At the ML-r2SCAN+U level, AuF$_{4}$Tl (space group P2$_{1}$/c) shows a minimum lattice thermal conductivity κ$_{min}$ of 0.407 W/(m·K). According to ML-r2SCAN+rVV10, IP$_{5}$Zn$_{7}$ (space group Cm) has a minimum lattice thermal conductivity κ$_{min}$ of 0.774 W/(m·K). According to ML-r²SCAN, Hf$_{2}$NiRh (space group P2$_{1}$/m) (remark: probably metallic, and in good metals electrons carry most of the heat) has a minimum lattice thermal conductivity κ$_{min}$ of 0.669 W/(m·K). At the ML-r2SCAN+rVV10 level, CoCuSe$_{3}$Zn (space group Cm) shows a minimum lattice thermal conductivity κ$_{min}$ of 0.624 W/(m·K). At the ML-r²SCAN level, C$_{9}$Ti$_{10}$ (space group C2/c) (remark: probably metallic, and in good metals electrons carry most of the heat) shows a minimum lattice thermal conductivity κ$_{min}$ of 2.57 W/(m·K). According to ML-r²SCAN, KLi$_{2}$O$_{3}$Y (space group I-43m) has a minimum lattice thermal conductivity κ$_{min}$ of 1.41 W/(m·K). At the ML-r²SCAN level, CuPd$_{4}$Rh$_{2}$Sb (space group R-3m) (remark: probably metallic, and in good metals electrons carry most of the heat) shows a minimum lattice thermal conductivity κ$_{min}$ of 0.812 W/(m·K). At the ML-r²SCAN level, Ag$_{6}$MgSb (space group P4/mmm) (remark: probably metallic, and in good metals electrons carry most of the heat) shows a minimum lattice thermal conductivity κ$_{min}$ of 0.524 W/(m·K). According to ML-r2SCAN+rVV10, BrCuLi$_{11}$N$_{3}$OSi$_{12}$ (space group P-1) has a minimum lattice thermal conductivity κ$_{min}$ of 1.45 W/(m·K). At the ML-r²SCAN level, Ca2Pd2Ge3 (space group C2/m) (remark: probably metallic, and in good metals electrons carry most of the heat) shows a minimum lattice thermal conductivity κ$_{min}$ of 0.700 W/(m·K). At the ML-r²SCAN level, Ca4Au3Zn (space group C2/m) (remark: probably metallic, and in good metals electrons carry most of the heat) shows a minimum lattice thermal conductivity κ$_{min}$ of 0.415 W/(m·K). According to ML-r²SCAN, Hf$_{6}$InZn$_{5}$ (space group Immm) (remark: probably metallic, and in good metals electrons carry most of the heat) has a minimum lattice thermal conductivity κ$_{min}$ of 0.632 W/(m·K). At the ML-r²SCAN level, Al$_{3}$Co$_{9}$Li$_{12}$Mn$_{10}$ (space group C222) (remark: probably metallic, and in good metals electrons carry most of the heat) shows a minimum lattice thermal conductivity κ$_{min}$ of 1.21 W/(m·K). According to ML-r²SCAN, Sc6Al2O (space group Fm-3m) (remark: probably metallic, and in good metals electrons carry most of the heat) has a minimum lattice thermal conductivity κ$_{min}$ of 1.08 W/(m·K). At the ML-r²SCAN level, Ge$_{2}$Mn$_{2}$ScY (space group P4mm) (remark: probably metallic, and in good metals electrons carry most of the heat) shows a minimum lattice thermal conductivity κ$_{min}$ of 0.93 W/(m·K). According to ML-r²SCAN, BNi$_{5}$Y (space group P4/mmm) (remark: probably metallic, and in good metals electrons carry most of the heat) has a minimum lattice thermal conductivity κ$_{min}$ of 1.24 W/(m·K). At the ML-r²SCAN level, CeGe2K2O7 (space group C2/c) shows a minimum lattice thermal conductivity κ$_{min}$ of 0.87 W/(m·K). According to ML-r²SCAN, Mn2Ni2SbAs (space group P-62m) (remark: probably metallic, and in good metals electrons carry most of the heat) has a minimum lattice thermal conductivity κ$_{min}$ of 0.84 W/(m·K). At the ML-r²SCAN level, V8Ir4Pd9Rh3 (space group Cmmm) (remark: probably metallic, and in good metals electrons carry most of the heat) shows a minimum lattice thermal conductivity κ$_{min}$ of 1.07 W/(m·K). At the ML-r²SCAN level, CaGeO$_{6}$Sc$_{2}$ (space group R-3) shows a minimum lattice thermal conductivity κ$_{min}$ of 1.60 W/(m·K). According to ML-r²SCAN, Ga$_{7}$Rh$_{4}$Sc$_{3}$Zn (space group Pmmn) (remark: probably metallic, and in good metals electrons carry most of the heat) has a minimum lattice thermal conductivity κ$_{min}$ of 0.88 W/(m·K). At the ML-r²SCAN level, Sc3Ta2Ga4 (space group C2/m) (remark: probably metallic, and in good metals electrons carry most of the heat) shows a minimum lattice thermal conductivity κ$_{min}$ of 0.823 W/(m·K). At the ML-r²SCAN level, As$_{4}$Cd$_{2}$In$_{3}$Ru$_{2}$ (space group I-43m) (remark: probably metallic, and in good metals electrons carry most of the heat) shows a minimum lattice thermal conductivity κ$_{min}$ of 0.584 W/(m·K). At the ML-r²SCAN level, Al$_{6}$P$_{6}$SeTa$_{2}$ (space group C2/m) (remark: probably metallic, and in good metals electrons carry most of the heat) shows a minimum lattice thermal conductivity κ$_{min}$ of 0.92 W/(m·K).